Rough figures, taken from calculations and perturbed at random.

This section concerns Si on Ga's site next to interstitial H in zinc-blende GaAs (F-43m), whose binding energy (positive if they attract) (between neutral defects) in approximate HSE06 is about 1.4 eV.
Approximate HSE06 predicts the binding energy (positive if they attract) (between neutral defects) for N on Ge's site next to interstitial F in diamond-cubic Ge (Fd-3m) to be 1.7 eV.
For a v_O-Al_Hf pair in polar orthorhombic HfO2 (Pca21), the binding energy (positive if they attract) (between neutral defects) expected from approximate HSE06 is about 4.25 eV.
For reference, the approximate HSE06 binding energy (positive if they attract) (between neutral defects) for Mg on Zn's site next to N on O's site in InGaZnO4 (P2/m, an ordered alloy) is about -0.2 eV.
What does approximate HSE06 give for the binding energy (positive if they attract) (between neutral defects) of a H_i-Sc_Al pair in AlN? about -0.03 eV.
For a vacancy of P next to interstitial H in zinc-blende GaP (F-43m) (remark: v_P–H_i can rearrange into a lower defect; v_P can rearrange into a lower defect), the binding energy (positive if they attract) (between neutral defects) at the approximate HSE06 level of theory is about 2.7 eV.
Based on approximate HSE06, the binding energy (positive if they attract) (between neutral defects) for a P_N-Mn_Ga pair in GaN is estimated at 0.52 eV.
Our approximate HSE06 estimate of the binding energy (positive if they attract) (between neutral defects) for a Sn_Ga-Al_Ga pair in β-Ga2O3 (C2/m) is about 0.2 eV.
As for a N_O-N_O pair in baddeleyite-type HfO2, the binding energy (positive if they attract) (between neutral defects) with approximate HSE06 comes out at about 1.8 eV.
When a v_Hf-W_Hf pair in baddeleyite-type HfO2 (remark: the host may rearrange around W_Hf–v_Hf(0); W_Hf–v_Hf can rearrange into a lower defect; the host may rearrange around v_Hf(0)) is treated with approximate HSE06, the binding energy (positive if they attract) (between neutral defects) is 3.57 eV.
Going by approximate HSE06, the binding energy (positive if they attract) (between neutral defects) for a v_Al-B_Al pair in AlN (remark: B_Al–v_Al can rearrange into a lower defect; v_Al can rearrange into a lower defect) should be 0.62 eV.
For Mg on Hf's site next to W on Hf's site in monoclinic HfO2 (P21/c), approximate HSE06 gives the binding energy (positive if they attract) (between neutral defects) as about 4.7 eV.
If approximate HSE06 is used for a Ti_Hf-C_O pair in ferroelectric orthorhombic HfO2, the resulting binding energy (positive if they attract) (between neutral defects) is 1.0 eV.
The binding energy (positive if they attract) (between neutral defects) for a H_i-F_O pair in rutile GeO2 (P42/mnm), according to approximate HSE06, is 0.08 eV.
Approximate HSE06 | a Sb_Si-Au_Si pair in Si | binding energy (positive if they attract) (between neutral defects) | about 0.9 eV
Based on approximate HSE06, the binding energy (positive if they attract) (between neutral defects) for a N_O-La_Hf pair in ZrHfO4 (Pc, modeled as an ordered alloy) is estimated at about 1.74 eV.
Modelling a Zn_Al-N_O pair in α-Al2O3 with approximate HSE06, one finds that the binding energy (positive if they attract) (between neutral defects) is about 0.8 eV.
